The numbers that follow are not calculations or measurements: all are machine-learned estimates of what the specified method would give. Some random noise has been added.

The entry for substitutional Te on the Si site in the interfacial region of Ti0.8Si0.2O2/SiGe(001) (remark: an idealized interface; a learned potential made the glass) records the ML-r²SCAN segregation energy as -0.7 eV.
For reference, the ML-r²SCAN interface segregation energy (referenced to the dopant inside the semiconductor, negative if the best interface site attracts it) for Bi on the Si sublattice at the interface that Si(001) forms with TiB (relaxed from COD 9008946) (remark: an idealized interface) is about -1.0 eV.
Going by ML-r²SCAN, the minimum segregation energy (interface minus semiconductor interior, at the most favourable site) for interstitial Ta at the interface between HfGe2 and Si(110) (remark: an idealized interface) should be about -2.21 eV.
The ML-r²SCAN prediction for the best-site segregation energy (interface minus semiconductor interior) of an extra Ag atom between lattice sites at the interface of HfRh on Ge(001) (remark: an idealized interface) is -1.5 eV.
Applied to Ga substituting for Si at the junction of NbS (relaxed from COD 1539266) and Si(001) (remark: an idealized interface), ML-r²SCAN gives the bulk-to-interface transfer energy (dopant energy at the best interface site minus that in the semiconductor) as -1.58 eV.
Within ML-r²SCAN, the segregation energy for the Pt_i defect at the boundary between SiGe(001) and a film of Sr5Ge3 (relaxed from COD 8101451) (remark: an idealized interface) comes to -1.8 eV.
The ML-r²SCAN segregation energy (minimum dopant energy over interface sites minus its energy within the semiconductor) for Mg at a site normally held by Si at the buried interface of Er (hcp)-covered Si(111) (remark: an idealized interface) is -1.7 eV.
Density functional theory with ML-r²SCAN puts the dopant segregation energy (best interface site relative to the semiconductor interior, negative if the interface is preferred) for S occupying one Si site sitting between the Au (fcc) film and the SiGe(110) surface (remark: an idealized interface) at -2.1 eV.
Result for one Sc atom in an interstitial position at the Si(001) face beneath a layer of Hf0.5Zr0.5O1.45N0.36 (remark: an idealized interface; a learned potential made the glass), ML-r²SCAN level, solute segregation energy (energy with the dopant at its preferred interface site less that with it in the semiconductor): -5.0 eV.
Checked the ML-r²SCAN interface segregation energy (referenced to the dopant inside the semiconductor, negative if the best interface site attracts it) for the Pt_i defect placed at the Hf2Cu-on-Ge(001) interface (remark: an idealized interface) and got -1.6 eV.
Our ML-r²SCAN estimate of the dopant segregation energy (positive if the dopant prefers the semiconductor interior to every interface site) for a single Co interstitial at the interface that Si(110) forms with Mo3Ge (remark: an idealized interface) is -2.5 eV.
For reference, the ML-r²SCAN bulk-to-interface segregation energy for an interface between Zr0.7La0.3O1.85 and Si(001) containing one Mg atom in place of a host Si atom (remark: an idealized interface; a learned potential made the glass) is -1.97 eV.
The ML-r²SCAN number for the segregation energy (best interface site versus semiconductor bulk, negative values favour pile-up) of Se occupying one Ge site at an interface site in the Ir/Ge(001) stack (remark: an idealized interface) is -2.3 eV.
System: the HfO2/Si(001) interface with Cr at an interstitial site (remark: an idealized interface; a learned potential made the glass); functional: ML-r²SCAN; interface segregation energy (lowest-energy interface site minus semiconductor bulk site): 0.1 eV.
For substitutional Zn on the Si site at the buried interface of AuCu3-covered Si(001) (remark: an idealized interface), the minimum segregation energy (interface minus semiconductor interior, at the most favourable site) expected from ML-r²SCAN is about -1.7 eV.
Going by ML-r²SCAN, the dopant segregation energy for a single Na interstitial placed at the Ti2Pd3 (relaxed from COD 1522188)-on-SiGe(001) interface (remark: an idealized interface) should be about -1.4 eV.
The ML-r²SCAN bulk-to-interface transfer energy (dopant energy at the best interface site minus that in the semiconductor) for one Zn atom in an interstitial position at the interface between Mo8P5 and Si(111) (remark: an idealized interface) is -1.95 eV.
